Machine-learning estimates, not calculations

Within ML-predicted r²SCAN+rVV10, cubic TmMg(110) grown on cubic ZrRh<sub>3</sub>(111) is found to have a work of separation of 3.6 J/m².
hexagonal Be(0001) grown on tetragonal NbP(001) was studied in ML-predicted r²SCAN+rVV10, where its work of separation equals 4.1 J/m².
Within ML-predicted r²SCAN+rVV10, P4/mmm CuAu(101) on Cmcm TiSi2(010) is found to have a work of separation of 2.9 J/m².
Within ML-predicted r²SCAN+rVV10, B2 PrHg(110) grown on body-centered cubic V(110) is found to have a work of separation of 2.8 J/m².